Surrogate-model predictions

{"compound": "Si", "system": "interstitial C atom paired with an interstitial vanadium atom", "method": "surrogate HSE06", "association energy (isolated defects minus complex) for (C_i-vanadium_i) (q = 0) formed from C_i (q = 0) + vanadium_i (q = 0) [eV]": 2.29}
{"compound": "4H-SiC", "system": "B_Si-Ni_Si complex", "method": "ML-HSE06", "remark": "shallow levels aren't counted", "E(-1/-2) − E_VBM [eV]": 1.51}
{"compound": "monoclinic ZrO2", "system": "Mg replacing a Zr atom next to a vacancy on the Zr site", "method": "ML-estimated HSE06", "binding energy of the -2 complex [eV]": 0.6}
{"compound": "monoclinic HfO2", "space_group": "P21/c", "system": "phosphorus in place of one hafnium atom next to a fluorine interstitial", "method": "estimated HSE06", "energy lowering upon pairing, P_Hf(-1) + F_i(-1) → P_Hf–F_i(-2) [eV]": 0.37}
{"compound": "α-Al2O3", "space_group": "R-3c", "system": "substitutional Cd on the Al site paired with the Mn-on-Al substitution at nearest-neighbour distance", "method": "surrogate HSE06", "remark": "shallow levels aren't counted", "transition level below conduction band (0/-1) [eV]": 5.44}
{"compound": "wurtzite GaN", "system": "nearest-neighbour configuration of a single Cu interstitial and the F interstitial", "method": "ML-estimated HSE06", "remark": "shallow levels aren't counted", "+1/0 level, VBM-referenced [eV]": 0.94}
{"compound": "GeO2", "system": "Ga(i)^+1, rutile", "method": "surrogate HSE06", "migration barrier [eV]": 0.5}
{"compound": "2H-MoS2", "system": "K occupying one Mo site paired with the Sb_Mo substitutional defect at nearest-neighbour distance", "method": "ML-predicted HSE06", "binding energy (positive if they attract) (K_Mo(+1) + Sb_Mo(-1) → K_Mo–Sb_Mo(0)) [eV]": 0.75}
{"compound": "rhombohedral LaAlO3", "space_group": "R-3c", "system": "Ag at a site normally held by La as a nearest neighbour of Sr at a site normally held by La", "method": "surrogate HSE06", "binding energy (positive if they attract) (between neutral defects) [eV]": 0.57}
{"compound": "β-Si3N4", "system": "C at a Si site next to a Sr atom occupying a Si site", "method": "ML-predicted HSE06", "remark": "shallow levels aren't counted", "thermodynamic charge transition level (+2/+1) from the valence band [eV]": 0.13}
{"compound": "diamond-cubic Ge", "space_group": "Fd-3m", "system": "In on Ge's site next to interstitial K", "method": "surrogate HSE06", "fixed-charge binding energy for In_Ge(-1) + K_i(+1) → In_Ge–K_i(0) [eV]": 0.43}
{"compound": "La2O3", "space_group": "P-3m1", "system": "interstitial Zr atoms [0], hexagonal", "method": "ML-predicted HSE06", "migration barrier [eV]": 1.11}
{"compound": "anatase (TiO2)", "system": "In substituting for Ti and P on the O sublattice side by side", "method": "ML-estimated HSE06", "neutral binding energy [eV]": 2.24}
{"compound": "β-Ga2O3", "space_group": "C2/m", "system": "Cl_O-Li_Ga pair", "method": "ML-predicted HSE06", "remark": "shallow levels aren't counted", "E(+1/0) − E_VBM [eV]": 1.15}
{"compound": "α-quartz SiO2", "system": "Nb on Si's site next to Zr on Si's site", "method": "ML-HSE06", "remark": "shallow levels aren't counted", "ε(0/-1) above the valence band maximum [eV]": 5.73}